Estimates, from a fitted model

Table. ML-estimated thermal conductivity k [W/(cm K)].
HfSeO: 0.0417
BaHgBr4 (barium mercury bromide): 0.00390
Ca0.67Sr0.33F2 (calcium strontium fluoride): 0.0400
LiY0.2Lu0.8F4 (lithium yttrium lutetium fluoride): 0.0381
GeCrS3: 0.0358
CsI3K2: 0.0117
ZnCoPd intermetallic: 0.412
Sc2Sn2S7 (scandium tin sulfide) (C2/m, monoclinic): 0.0172
Al7Se10 (aluminum selenide): 0.0197
K2AlSb5S10: 0.0074
HfTi2O6 (hafnium titanium oxide) (P-31m, trigonal): 0.0352
MgSnAs2 (magnesium tin arsenide): 0.056
I-42d Cu0.88Ag0.1GaSe0.2Te1.8: 0.0240
Ir0.41Sn0.59O2 (iridium tin oxide): 0.233
NdMn4Te12 (neodymium manganese telluride): 0.0091
Cd8Sn3Ge: 0.226
GaNi2Te2 (gallium nickel telluride): 0.165
AlSiTe3: 0.0124
Ho3SbO7 (Fm-3m, cubic): 0.0169
SrH4SO6: 0.0104
CaHg2SO6: 0.0160
Tl2TiTe4Ge: 0.00421
Rb9BiTe6 (rubidium bismuth telluride): 0.0053
Pnma KCdSb: 0.0138
TaH6NO4: 0.0120
GaNaCl4O12: 0.0150
Ge0.83Al0.17: 0.208
Cu3NbTe3.74Se0.26: 0.0262
SbAsS3: 0.0104
LiAlS2: 0.104
LiY0.98Ho0.02F4 (lithium yttrium holmium fluoride) (I41/a, tetragonal): 0.055
ZnAl4SeP4: 0.130